Machine-learning estimates, not calculations

Crystal  Symmetry  Case  Method  Result
α-Al2O3  -  La_Al-Mn_Al complex  ML-estimated HSE06  pair binding energy at total charge +3 -0.14 eV
HfO2  Pca21  complex of one B atom in place of a host Hf atom and C at a site normally held by O at nearest-neighbour separation  estimated HSE06  binding energy of the pair in charge state +1 3.37 eV
SiGe, ordered as zinc blende (the real alloy is random)  -  one B atom in place of a host Si atom paired with Ca on the Si sublattice at nearest-neighbour distance  estimated HSE06  binding energy of the 0 complex 0.55 eV
hexagonal BN  -  complex of an Ag atom occupying a B site and Lu replacing a B atom  ML-estimated HSE06  binding energy of the neutral pair 1.71 eV
diamond cubic Si  -  Se_Si-Fe_i pair  ML-HSE06  binding energy (positive if they attract) (between neutral defects) 0.57 eV
zircon, ZrSiO4  -  Ni substituting for Zr next to a H_i interstitial  ML-predicted HSE06  binding energy (positive if they attract) (Ni_Zr(0) + H_i(+1) → Ni_Zr–H_i(+1)) 0.62 eV
zinc-blende ZnS  -  Ag_Zn-Nb_Zn complex  surrogate HSE06  binding energy for all-neutral constituents 2.47 eV
rock-salt MgO  -  first-neighbour pair formed by Be occupying one Mg site and Cu at a site normally held by Mg  surrogate HSE06  binding energy with the Fermi level at the valence band's top 0.08 eV
4H-SiC  -  Mg on C's site next to interstitial H  ML-HSE06  energy released by the reaction Mg_C(-2) + H_i(+1) → Mg_C–H_i(-1) 2.61 eV
wurtzite GaN  -  nearest-neighbor pair of substitutional Te on the N sublattice and O replacing a N atom  estimated HSE06  binding energy when E_F lies at mid-gap -0.26 eV
HfZrO4  Pc  Sc in place of one Hf atom next to a vacancy on the Zr site, an ordered alloy  estimated HSE06  equilibrium binding energy at the host's own trapped hole's level 0.59 eV
rutile SnO2  P42/mnm  Mg substituting for Sn next to Ta substituting for Sn  surrogate HSE06  binding energy for E_F pinned at the conduction band's bottom 1.31 eV
diamond-cubic Ge  -  nearest-neighbor pair of a Fe_i interstitial and gallium replacing a germanium atom  ML-HSE06  stabilization energy of the pair in Ga_Ge(-1) + Fe_i(+1) + h⁺ → Ga_Ge–Fe_i(+1) 0.53 eV
α-quartz SiO2  -  sodium replacing a silicon atom next to phosphorus on the silicon site  surrogate HSE06  binding energy (positive if they attract) (Na_Si(+1) + P_Si(+1) → Na_Si–P_Si(+2)) 0.31 eV
molybdenite (MoS2)  P63/mmc  C_S substitutional defect paired with a single Ni interstitial at nearest-neighbour distance  ML-HSE06  charge-conserving binding energy for C_S(-1) + Ni_i(+1) → C_S–Ni_i(0) 1.3 eV
anatase TiO2  I41/amd  Ta replacing a Ti atom beside B on the Ti site  ML-estimated HSE06  binding energy with the Fermi level at the host's own trapped hole's level 0.14 eV
bulk 2H-WSe2  -  Nb substituting for W as a nearest neighbour of Cu occupying one W site  surrogate HSE06  binding energy (positive if they attract) (Cu_W(-2) + Nb_W(-1) → Cu_W–Nb_W(-3)) -0.71 eV
hexagonal La2O3  P-3m1  first-neighbour pair formed by the Co_i defect and the Te_O substitutional defect  estimated HSE06  binding energy at E_F = mid-gap 0.47 eV
cubic Sc2O3  -  Ge_Sc-Cl_i complex  surrogate HSE06  binding energy in the neutral charge state 1.77 eV
c-In2O3  -  W at a site normally held by In in the first coordination shell of the Hf-on-In substitution  surrogate HSE06  binding energy (positive if they attract) (Fermi level at the host's own trapped hole's level) -0.91 eV